Estimates, from a fitted model

Each compound, then its ML-estimated formation enthalpy [eV per atom]
P21/c FeH3O3 -1.26
CoPd2 -0.04
TmTe4Ag5 -0.47
lithium hexafluorosilicate (R-3) -3.43
SrSnCl4 -1.92
BCsI4 -0.73
LaTm4 -0.07
Ca2CdN2 -0.68
AlNi2C -0.25
K2FeCl5 -1.68
NbBr2 -1.05
Pnma NaCaF3 -3.72
AgBaF6 -2.23
Mn5Hg3 -0.03
I5V -0.35
Cu1.92O0.702S0.078N0.3 -0.27
Mg(BiS3)2 -0.54
Li1.16Ge0.84 -0.31
NaAs -0.40
dibromine trioxide -0.04
Na3LiSe2 -1.29
K3BN2 -0.59
BaZn -0.20
Al0.2162Te4Fe2.58I0.0138 -0.22